Machine-learning estimates, not calculations

{"compound": "Cmcm YSi(001) on Im-3m W(110)", "method": "estimated r2SCAN+rVV10", "work of separation [J/m²]": 3.08}
{"compound": "Fd-3m PrMg2(111) on Pm-3m SrHg(110)", "method": "estimated r2SCAN+rVV10", "work of separation [J/m²]": 1.39}